{"compound": "C7H8N2O3", "space_group": "Pnma", "system": "(100) surface", "method": "ML-r2SCAN+rVV10", "surface energy σ [J/m2]": 0.15}